# Surrogate-model predictions for possibly hypothetical materials

We ran ML-r2SCAN+rVV10 on zirconium silicon selenide (001) [P4/nmm]/cadmium chloride (0001) [R-3m], fit 2 (remark: this method failed a lab check) and found that its interfacial work of separation is 0.23 J/m².
When barium telluride (100) [Fm-3m]/Ba<sub>2</sub>PdF<sub>6</sub>(100) [Cmce] is calculated with ML-r2SCAN+rVV10 (remark: this method failed a lab check), the interfacial work of separation is 0.82 J/m².
We ran ML-r2SCAN+rVV10 on Fm-3m Pt(111) on Pm-3m TiIr3(111) (remark: this method failed a lab check) and found that its interfacial work of separation is 5.33 J/m².
When R-3m RbHoS2(10-14) on Pbca HfO2(010) is calculated with ML-r2SCAN+rVV10 (remark: this method failed a lab check), the interfacial work of separation is 1.13 J/m².
When titanium nitride (100) [Fm-3m]/dinickel silicide (101) [Pnma] is calculated with ML-r2SCAN+rVV10 (remark: this method failed a lab check), the interfacial work of separation is 2.28 J/m².
We ran ML-r2SCAN+rVV10 on AuSn(10-11) [P6<sub>3</sub>/mmc]/V<sub>3</sub>S(110) [I-42m] (remark: this method failed a lab check) and found that its interfacial work of separation is 2.27 J/m².
When NbIr<sub>3</sub>(110) [Pm-3m]/titanium nitride (100) [Fm-3m], fit 2 is calculated with ML-r2SCAN+rVV10 (remark: this method failed a lab check), the interfacial work of separation is 2.93 J/m².
We ran ML-r2SCAN+rVV10 on Cu<sub>3</sub>Au(110) [Pm-3m]/silica(10-10) [P3<sub>2</sub>21] (remark: this method failed a lab check) and found that its interfacial work of separation is 2.12 J/m².
When HfGeTe<sub>4</sub>(010) [Cmc2<sub>1</sub>]/copper tantalum selenide (110) [P-43m] is calculated with ML-r2SCAN+rVV10 (remark: this method failed a lab check), the interfacial work of separation is 0.41 J/m².
We ran ML-r2SCAN+rVV10 on zinc orthostannate (010) [Imma] [spinel (110)]/zinc germanium phosphide (110) [I-42d] (remark: this method failed a lab check) and found that its interfacial work of separation is 1.84 J/m².
We ran ML-r2SCAN+rVV10 on platinum monogermanide (001) [Pnma]/potassium chloride (100) [Fm-3m] (remark: this method failed a lab check) and found that its interfacial work of separation is 0.29 J/m².
We ran ML-r2SCAN+rVV10 on lithium bromide (100) [Fm-3m]/gallium oxide (01-12) [R-3c] (remark: this method failed a lab check) and found that its interfacial work of separation is 0.91 J/m².
When tantalum nitride (100) [Fm-3m]/AlInN<sub>2</sub>(010) [Pmc2<sub>1</sub>] [wurtzite (10-10)] is calculated with ML-r2SCAN+rVV10 (remark: this method failed a lab check), the interfacial work of separation is 2.31 J/m².
When Gd<sub>3</sub>BiO<sub>3</sub>(100) [C2/m]/ruthenium dioxide (110) [P4<sub>2</sub>/mnm] is calculated with ML-r2SCAN+rVV10 (remark: this method failed a lab check), the interfacial work of separation is 2.47 J/m².
We ran ML-r2SCAN+rVV10 on strontium sulfide (100) [Fm-3m]/ScAl<sub>3</sub>N<sub>4</sub>(010) [Cm] [wurtzite (11-20)] (remark: this method failed a lab check) and found that its interfacial work of separation is 0.77 J/m².
We ran ML-r2SCAN+rVV10 on cadmium telluride (111)B [F-43m]/strontium gallate (0001) [P6<sub>3</sub>22] (remark: this method failed a lab check) and found that its interfacial work of separation is 1.03 J/m².
We ran ML-r2SCAN+rVV10 on TiRu(111) [Pm-3m]/TaNi<sub>3</sub>(100) [Pmmn] (remark: this method failed a lab check) and found that its interfacial work of separation is 4.73 J/m².
When Fm-3m Al(111) on I-42d CuGaSe2(110) is calculated with ML-r2SCAN+rVV10 (remark: this method failed a lab check), the interfacial work of separation is 0.83 J/m².
When indium fluoride (01-12) [R-3c]/cadmium telluride (111)B [F-43m] is calculated with ML-r2SCAN+rVV10 (remark: this method failed a lab check), the interfacial work of separation is 0.68 J/m².
We ran ML-r2SCAN+rVV10 on TbNiSb(110) [F-43m]/lanthanum oxyorthosilicate (100) [P2<sub>1</sub>/c] (remark: this method failed a lab check) and found that its interfacial work of separation is 1.21 J/m².
When tin selenide (100) [Pnma]/lutetium oxide (110) [Ia-3] is calculated with ML-r2SCAN+rVV10 (remark: this method failed a lab check), the interfacial work of separation is 0.82 J/m².
We ran ML-r2SCAN+rVV10 on iridium(111) [Fm-3m]/indium arsenide (110) [F-43m] (remark: this method failed a lab check) and found that its interfacial work of separation is 2.33 J/m².
We ran ML-r2SCAN+rVV10 on SiC<sub>2</sub>N<sub>4</sub>(100) [Pn-3m]/SrMg<sub>2</sub>Bi<sub>2</sub>(10-11) [P-3m1] (remark: this method failed a lab check) and found that its interfacial work of separation is 0.89 J/m².
We ran ML-r2SCAN+rVV10 on TmMg(110) [Pm-3m]/ditantalum nitride (10-10) [P-31m] (remark: this method failed a lab check) and found that its interfacial work of separation is 3.39 J/m².
We ran ML-r2SCAN+rVV10 on zirconium(0001) [P6<sub>3</sub>/mmc]/gallium telluride (20-1) [C2/m] (remark: this method failed a lab check) and found that its interfacial work of separation is 1.74 J/m².
When lanthanum fluoride selenide (0001) [P6<sub>3</sub>/mmc]/tungsten diselenide (0001) [P6<sub>3</sub>/mmc], fit 2 is calculated with ML-r2SCAN+rVV10 (remark: this method failed a lab check), the interfacial work of separation is 0.26 J/m².
When R-3m Bi(0001) on Fm-3m LaS(100) is calculated with ML-r2SCAN+rVV10 (remark: this method failed a lab check), the interfacial work of separation is 0.88 J/m².
We ran ML-r2SCAN+rVV10 on Cu<sub>2</sub>CdGeTe<sub>4</sub>(001) [I-42m]/germanium(110) [Fd-3m], fit 2 (remark: this method failed a lab check) and found that its interfacial work of separation is 0.76 J/m².
We ran ML-r2SCAN+rVV10 on iridium(111) [Fm-3m]/Sr<sub>3</sub>GaN<sub>3</sub>(0001) [P6<sub>3</sub>/m] (remark: this method failed a lab check) and found that its interfacial work of separation is 2.11 J/m².
We ran ML-r2SCAN+rVV10 on niobium phosphide (103) [I4<sub>1</sub>md]/Zn<sub>2</sub>Sn(111) [Fm-3m] (remark: this method failed a lab check) and found that its interfacial work of separation is 1.40 J/m².
When diplatinum silicide (112) [I4/mmm]/germanium(110) [Fd-3m] is calculated with ML-r2SCAN+rVV10 (remark: this method failed a lab check), the interfacial work of separation is 2.39 J/m².
When tantalum trisulfide (10-1) [P2<sub>1</sub>/m]/Ti<sub>2</sub>GaC(0001) [P6<sub>3</sub>/mmc] is calculated with ML-r2SCAN+rVV10 (remark: this method failed a lab check), the interfacial work of separation is 3.65 J/m².